# Approximate values from a learned model for materials that may not exist

With ML-r²SCAN, we obtain for MgO/La2O3-doped SiO2 glass (14.7 mol% MgO and 4.7 mol% La2O3) (remark: a learned potential made the glass) an estimated electronic band gap taking tail states into account of 4.38 eV.

With ML-r²SCAN, we obtain for SiO2-SrO-Sc2O3 glass (41.9 mol% SrO and 7.5 mol% Sc2O3, balance SiO2) (remark: a learned potential made the glass) an estimated electronic band gap taking tail states into account of 4.37 eV.